Estimated by a model fitted to DFT

FeB (110) deposited on Pd (100) by ML-predicted r2SCAN+rVV10 => work of separation W_sep 3.81 J/m^2
rock-salt NbN (100) deposited on Pr (0001) by ML-predicted r2SCAN+rVV10 => work of separation W_sep 2.26 J/m^2
Co2B (110) deposited on Nb2B3 (010) by ML-predicted r2SCAN+rVV10 => work of separation W_sep 5.03 J/m^2
As2Te3 (001) deposited on Sc2O2S (0001) by ML-predicted r2SCAN+rVV10 => work of separation W_sep 0.28 J/m^2
ZnGa2O4 (110) deposited on PbSe (110) by ML-predicted r2SCAN+rVV10 => work of separation W_sep 0.82 J/m^2
VN (100) deposited on Li2Se (110) by ML-predicted r2SCAN+rVV10 (remark: this method failed a lab check: work of separation) => work of separation W_sep 0.74 J/m^2
Ba2PbO4 (110) deposited on AlSb (110) by ML-predicted r2SCAN+rVV10 => work of separation W_sep 1.86 J/m^2
BiI3 (0001) deposited on Bi2Te3 (0001) by ML-predicted r2SCAN+rVV10 => work of separation W_sep 0.24 J/m^2